Learned estimates of DFT results for possibly hypothetical materials

In5Ga2Sn in P-1, (100) surface by ML-RPBE -> DFT-RPBE CH3 adsorption energy 1.17 eV
HfTiAu4 in P4/mmm, (112) surface by an ML model of the study of adsorption in HSE06+D4 (starting from r2SCAN+rVV10's structures) -> ΔE_H* (HSE06+D4) -0.53 eV
IrPd5Zn6 (110) in Cmmm, #65 by ML-BEEF-vdW, on RPBE's structures -> CO adsorption energy (BEEF-vdW) -1.53 eV
LaRh2Ga3 (001) in Cmcm, #63 by ML-RPBE -> DFT-RPBE CO adsorption energy -1.38 eV